Estimated by a model fitted to DFT

Calculations on carbon in place of one silicon atom next to platinum at a silicon site in 3C-SiC with ML-HSE06 yield a pair binding energy for a Fermi level at the conduction band's bottom of 0.14 eV.
With surrogate HSE06, we obtain for the B_Zr-Be_Zr pair in monoclinic ZrO2 (remark: shallow levels aren't counted) a ε(0/-1) − E_V of 1.32 eV.
With surrogate HSE06, we obtain for a single La atom replacing Al and substitutional Li on the Al site on neighbouring sites in α-Al2O3 (R-3c) a binding energy (positive if they attract) (between neutral defects) of 1.46 eV.
Calculations on the C_Hf-Cd_Hf pair in monoclinic HfO2 (P21/c) with ML-estimated HSE06 (remark: shallow levels aren't counted) yield a E(+3/+2) − E_VBM of 0.07 eV.
With surrogate r2SCAN, we obtain for migration of interstitial Ru in BAs (F-43m) (zinc-blende, charge 0) a diffusion barrier of 1.67 eV.
Calculations on the first-neighbour pair formed by N at a site normally held by O and interstitial Cu in rutile GeO2 with surrogate HSE06 (remark: shallow levels aren't counted) yield an energy of the +1/0 transition above the valence band top of 2.22 eV.
Calculations on a complex of As at a Te site and Ti at a Cd site in zinc-blende CdTe (F-43m) with ML-predicted HSE06 yield a defect-pair binding energy for As_Te(-1) + Ti_Cd(+1) → As_Te–Ti_Cd(0) of 0.55 eV.
Calculations on the N_O-W_Ti pair in rutile TiO2 with ML-estimated HSE06 (remark: shallow levels aren't counted) yield a thermodynamic charge transition level (0/-1) from the valence band of 3.26 eV.